# Estimates from a network trained on simulations for possibly hypothetical materials

| Compound | Method | Remark | Result |
|---|---|---|---|
| amorphous Sb66Ta34 oxynitride with 16% N | ML-r²SCAN | a learned potential made the glass | predicted energy gap including band tails 2.51 eV |
| glassy Si₀.₅₃Y₀.₄₇O₁.₀₇₄N₀.₄₆ | ML-r²SCAN | a learned potential made the glass | predicted energy gap including band tails 3.56 eV |
| amorphous Se48Y32Ti20 oxide | ML-HSE06 | a learned potential made the glass | predicted energy gap including band tails 4.30 eV |
| amorphous Ga35Ge65 | ML-HSE06 | a learned potential made the glass | predicted band gap E_g excluding band-tail states 1.73 eV |
| glassy Ga₂₃As₃₆Se₈S₃₃ | ML-r²SCAN+D3 | a learned potential made the glass | predicted band gap E_g excluding band-tail states 1.70 eV |
| glassy Al₀.₅₃Si₀.₄₂La₀.₀₅O₀.₉₀₉N₀.₅₃₄ | ML-r²SCAN | a learned potential made the glass | predicted energy gap including band tails 3.19 eV |
| glassy Si₀.₈₆Ti₀.₁₄O₁.₀₄₂N₀.₆₃₉ | ML-HSE06 | a learned potential made the glass | predicted energy gap including band tails 3.04 eV |
| amorphous La62As33Ti5 oxynitride with 10% N | ML-HSE06 | a learned potential made the glass | predicted energy gap including band tails 4.30 eV |
| amorphous Si35Al33Mg32 oxide | ML-HSE06 | a learned potential made the glass | predicted energy gap including band tails 5.30 eV |
| glassy As₃₉Se₆₁ | ML-HSE06 | a learned potential made the glass | predicted band gap E_g excluding band-tail states 2.19 eV |
| glassy Ge₂₈Sb₁₆Te₅₆ | ML-r²SCAN+D3 | a learned potential made the glass | predicted band gap E_g excluding band-tail states 0.95 eV |
| amorphous As44Al33Ta23 oxide | ML-HSE06 | a learned potential made the glass | predicted energy gap including band tails 4.78 eV |